ML estimates:

[ML-r²SCAN] Lu2RuO5 (space group C2/m), neutral Ru vacancy, Ru-rich: energy of formation = 3.4 eV
[ML-r2SCAN with HSE06's shift] glassy 37.5Al2O3-52.9TiO2-9.6Y2O3 (mol%) (remark: a learned potential made the glass; this method failed a lab check): predicted optical gap E_opt from Tauc extrapolation = 4.4 eV
[ML-r2SCAN+rVV10] glassy Ga4Ge83S13 (remark: a learned potential made the glass): elastic modulus = 77 GPa
[ML-HSE06] AgNbMoO6 (10-12) (space group P-31c, #163), from the bulk band edges: IP = 7.2 eV
[ML-r²SCAN] crystalline Ti3V on top of a-Al2O3 (remark: a learned potential made the glass): work of separation W_sep without relaxation = 4.3 J/m²
[ML-HSE06 + SOC] gallium arsenide–Al0.625Ga0.375As0.6875P0.3125 heterointerface, (001) orientation, at the in-plane lattice constant of AlP (remark: this method failed a lab check): conduction band lineup (Al0.625Ga0.375As0.6875P0.3125 measured from GaAs) = -0.2 eV
[ML-r²SCAN] Ca2HfSnO6 (space group R3, #146) (remark: without LO-TO splitting): highest phonon wavenumber at q = 0 (without LO–TO splitting) = 733 cm⁻¹
[ML-r²SCAN] Bi2CuPtO4(TeO3)2 (001) (space group P-1, #2): IP = 5.0 eV
[ML-r2SCAN+rVV10 with HSE06 band edges] Ag(111) on KBr(110) (rock salt structure): Schottky barrier Φn = 2.4 eV
[ML-r2SCAN+rVV10 with HSE06 band edges] ytterbium disilicide (10-11)/copper niobium sulfide (110) (remark: this method failed a lab check): Schottky barrier Φn = 0.9 eV
[ML-r2SCAN+rVV10 with HSE06 band edges] AlInN2(010) [wurtzite (10-10)]/potassium iodide (100) interface: valence band lineup (AlInN2 measured from KI) = 1.0 eV
[ML-r2SCAN+rVV10] C8H14NO7V (space group P-1, #2): ΔEf = -0.7 eV atom⁻¹
[ML-r²SCAN] La3TlN (space group R-3m), (10-11) surface: work function Φ = 2.8 eV
[ML-r²SCAN] KHTeOF4 (space group P21, #4): average electron effective mass = 2.0 mₑ
[ML-r²SCAN] ZnFeVO4 (space group Imma), (101) surface, from the bulk band edges: IP = 3.7 eV
[ML-r2SCAN+rVV10] Rb3Y3HfS8 (space group R-3m, #166): average electron effective mass = 0.6 mₑ
[ML-r2SCAN+rVV10] Nb3GeTe6 (space group Pnma, #62): B0 = 40 GPa
[ML-PBEsol] BaLaZrNbPd2 (space group P1, #1): electron-phonon resistivity at 300 K = 94 micro-ohm cm
[ML-r2SCAN with HSE06's shift] amorphous Sr19Sb59Se14Te8 (remark: a learned potential made the glass; this method failed a lab check): predicted optical gap E_opt from Tauc extrapolation = 0.7 eV
[ML-r²SCAN] CsFe12As6 (space group P-31m, #162): ΔEf = -0.1 eV atom⁻¹
[ML-RPBE] Hf8AlCu4Au10 (space group Pmm2), (210) surface: nitrogen adsorption energy calculated with the RPBE functional = -1.6 eV
[ML-r2SCAN+rVV10] Ni(001) on Ta2B(101) (CuAl2 structure) (remark: this method failed a lab check): ideal work of separation = 5.1 J/m²
[ML-r²SCAN] TlYPtO3 (space group P-1, #2), neutral O vacancy (VO), O-rich regime: energy of formation = 3.4 eV
[ML-r2SCAN+rVV10 with HSE06 band edges] monolayer phosphorene contacted by rhenium(0001) (remark: this method failed a lab check): Schottky barrier Φn = 0.5 eV